Machine-learning estimates for materials that may not exist (not calculations).

According to ML-HSE06, InSCN [R3m] has an ε_∞ of 4.42.
According to ML-r2SCAN+rVV10, Zn(0001) on top of CaSnO3(001) (remark: this method failed a lab check) has an interface separation energy of 0.90 J/m2.
At the ML-r2SCAN level, CaSnF6 [Fm-3m] shows an effective hole mass of 6.4 mₑ.
At the ML-r2SCAN level, the point defect V_{O}^{0} in Cr5O4 [I4/m] (O-rich) shows a defect formation enthalpy ΔH_f of 4.60 eV.
According to ML-r2SCAN+rVV10, RuP4 [C2/c] (temperature: 300) has an isotropic average of the lattice thermal conductivity tensor at 300 K without isotopic disorder (phonon Boltzmann equation, r2SCAN meta-GGA) of 36 W/m·K.
According to ML-r2SCAN+D4, La4Sc12Cu3Rh9 [R-3m] has a ΔE_f of -0.67 eV atom⁻¹.
At the ML-r2SCAN level, BaCu12Ge6 [R-3m] shows a bulk modulus K of 105 GPa.
At the ML-r2SCAN level, SrMg2ReN4 (101) [Pmn21] shows an ionisation energy of 2.14 eV.
According to ML-HSE06, BaYFrF6 [P-31c] has an ε_∞ of 2.03.
At the ML-HSE06 level, C14H8N2O2 [P21/c] shows a predicted E_g of 3.06 eV.
According to ML-RPBE, the (117) surface of AsCu3 [P4/mmm] has a ΔE_N (RPBE) of 1.43 eV.
According to ML-r2SCAN, KIn3C2 [C2/m] has a plasma frequency ω_p of 3.41 eV.
According to ML-HSE06 + SOC, the In0.1875Al0.8125As0.4375Sb0.5625/Al0.3125Ga0.6875As0.4375Sb0.5625 heterojunction on a (001) InAs substrate (remark: this method failed a lab check) has a conduction-band edge of the second layer above that of the first layer of -0.41 eV.
At the ML-r2SCAN level, the (110) surface of Fe21Al2B6 [Fm-3m] shows an electron work function of 4.34 eV.
According to ML-r2SCAN, amorphous Ge87La13 oxynitride with 8% N (remark: a learned potential made the glass) has an energy of formation (E_form) of -2.14 eV atom⁻¹.
According to ML-r2SCAN, RaCaAlTaO6 [F-43m] has a bulk modulus K of 182 GPa.